Estimated by a model fitted to DFT

When an AlB2-type ThNi$_{2}$ (0001)/cubic RuGe (100) stack is calculated with surrogate r2SCAN+rVV10 (remark: this method failed a lab check: work of separation), the work of interfacial separation is 3.6 J/m².